Please note that all values here are machine-learned estimates of the indicated method's results, not actual calculations or measurements. Some random noise has been added.

The interface segregation energy (lowest-energy interface site minus semiconductor bulk site) that surrogate r2SCAN assigns to an extra Zr atom between lattice sites at the W/Ge(111) interface (remark: an idealized interface) is -2.90 eV.
The best-site segregation energy (interface minus semiconductor interior) that surrogate r2SCAN assigns to the C_i defect at an interface site in the amorphous Ti0.8B0.2O1.63N0.18/SiGe(001) stack (remark: an idealized interface; a learned potential made the glass) is -0.57 eV.
Result for the first-neighbour pair formed by a single C interstitial and the Zn-on-Si substitution in SiGe, surrogate HSE06 level, defect binding energy (pair and separate parts all uncharged, positive means bound): 1.1 eV.
For a system consisting of a vacancy on the N sublattice directly beside one Ni atom in place of a host N atom in Si2N2O (Cmc21) (remark: all defects neutral), the surrogate HSE06 binding energy is about 1.7 eV.
The entry for a pair of adjacent defects in bulk hexagonal BN comprising a single W interstitial and one Li atom in an interstitial position records the surrogate HSE06 binding energy (separated minus paired, all defects neutral) as 1.8 eV.
Applied to In at a site normally held by Si located at the Si(110)/CuAl boundary (remark: an idealized interface), surrogate r2SCAN gives the segregation energy (dopant energy at the best interface site minus that inside the semiconductor) as about -1.3 eV.
Next is the Ru interstitial and the F_i defect side by side in hafnon, HfSiO4 (remark: all defects neutral), where surrogate HSE06 puts the binding energy at 5.55 eV.
With the surrogate HSE06 functional, the defect-pair binding energy (all species neutral, positive for attraction) for the nearest-neighbour pair of an extra N atom between lattice sites and an interstitial Cr atom in SiGe works out to 1.9 eV.
For reference, the surrogate HSE06 complex binding energy (sum of the two neutral formation energies minus that of the neutral pair) for a complex of vanadium at an interstitial site and substitutional Bi on the C site at nearest-neighbour separation in 4H-SiC is 0.6 eV.
The predicted pair binding energy (neutral charge states, negative if unbound) for an interstitial B atom paired with interstitial F at nearest-neighbour distance in ZnTe (F-43m), using surrogate HSE06, is 3.3 eV.
